1. Ni4Pd4Cu (I4mm), palladium–copper anti-site defect pair, charge: 0: ML-r2SCAN defect formation energy E_form of a closely spaced antisite pair 0.0 eV
2. NiPt15Zn4 (P4/mmm), (001) face: ML-r2SCAN sulfur adsorption energy calculated with the r²SCAN functional -1.9 eV
3. amorphous Si38.1Ta2.4O13.7N45.8: ML-r2SCAN with HSE06's shift (remark: a learned potential made the glass; this method failed a lab check) estimated Tauc gap 3.8 eV
4. dirubidium disulfide (Rb2S2) (P-62m): ML-r2SCAN+rVV10 hole effective mass 2.8 m₀
5. LaZn3Si (I4mm), (110) face: ML-PBEsol E_surf 1.3 J m-2
6. TlNdS2 (R-3m), (0001) face: ML-r2SCAN+rVV10 (remark: 4f levels left out) VBM depth below vacuum 4.7 eV
7. amorphous Hf74Al20La6 oxide: ML-r2SCAN (remark: a learned potential made the glass) low-frequency dielectric constant 18
8. La3Be2P4N11 (P4bm): ML-r2SCAN (remark: without LO-TO splitting) top zone-centre optical mode 1168 cm⁻¹
9. In0.1875Al0.4375Ga0.375N/Ga0.625Al0.375N heterostructure, pseudomorphic on AlN(0001): ML-HSE06 + SOC (remark: this method failed a lab check) valence band offset ΔEv (positive if lower in Al0.375Ga0.625N) 0.3 eV
10. film of MgO2H2(0001) on Te(10-10): ML-r2SCAN+rVV10 with HSE06 band edges valence band offset ΔEv (positive if lower in Te) -1.3 eV
11. Zr4Cl2C (Fd-3m), (100) face: ML-r2SCAN E_surf 1.0 J m-2
12. amorphous Al20.42Hf17.21Si1.6Zr0.8O40.18N19.79: ML-r2SCAN (remark: a learned potential made the glass) low-frequency dielectric constant 15
13. Nb(110) on Si-ended La2SiO5(010) (X1 oxyorthosilicate structure): ML-r2SCAN+rVV10 with HSE06 band edges Ec − EF at the interface 1.6 eV
14. Pb4La4Th5O20 (Cmcm), Th migration by the interstitial mechanism, charge: 2, path: the easiest: ML-r2SCAN on a learned potential's paths activation energy for migration 2.0 eV
15. film of Cd2GeAs4(001) on In4Te3(010): ML-r2SCAN+rVV10 with HSE06 band edges valence band offset ΔEv (positive if lower in In4Te3) -0.2 eV
16. distrontium silicate (Sr2SiO4) (Pnma), neutral vacant Si site, Si-rich conditions: ML-r2SCAN defect formation energy 13.4 eV